# Surrogate-model predictions for materials that may not exist

At the ML-r2SCAN+rVV10 level, FeAl3Si2 (110) [Pbcn] on ZrO2 (001) [P42/nmc] (remark: this method failed a lab check) shows an ideal work of separation (W_sep) of 1.53 J/m².